## monolayer HfS2 on Nb(110)
ML-r2SCAN+rVV10 with HSE06 band edges results
remark: this method failed a lab check
ΦBn: 0.44 eV

## graphite contact to ML GeS
ML-r2SCAN+rVV10 with HSE06 band edges results
remark: this method failed a lab check
ΦBn: 1.55 eV

## monolayer TiS3 on VN(100)
ML-r2SCAN+rVV10 with HSE06 band edges results
remark: this method failed a lab check
ΦBn: 0.11 eV

## monolayer HfSe2 on Ru(0001)
ML-r2SCAN+rVV10 with HSE06 band edges results
remark: this method failed a lab check
ΦBn: 0.26 eV

## 1T-TaSe2 contact to ML WSi2N4
ML-r2SCAN+rVV10 with HSE06 band edges results
remark: this method failed a lab check
ΦBn: 2.01 eV

## monolayer ZrS3 on Mo(100)
ML-r2SCAN+rVV10 with HSE06 band edges results
remark: this method failed a lab check
ΦBn: -0.02 eV

## monolayer GaS on Ru(0001)
ML-r2SCAN+rVV10 with HSE06 band edges results
remark: this method failed a lab check
ΦBn: 0.82 eV

## monolayer BiOBr on PdTe2
ML-r2SCAN+rVV10 with HSE06 band edges results
remark: this method failed a lab check
ΦBn: -0.07 eV

## NiSi2(111) contact to ML antimonene
ML-r2SCAN+rVV10 with HSE06 band edges results
remark: this method failed a lab check
ΦBn: 0.89 eV

## Cr(110) contact to ML GeSe
ML-r2SCAN+rVV10 with HSE06 band edges results
remark: this method failed a lab check
ΦBn: 1.04 eV

## monolayer ZrS2 on ZrSiTe
ML-r2SCAN+rVV10 with HSE06 band edges results
remark: this method failed a lab check
ΦBn: 0.29 eV

## TiSe2 contact to ML BiOCl
ML-r2SCAN+rVV10 with HSE06 band edges results
remark: this method failed a lab check
ΦBn: 0.79 eV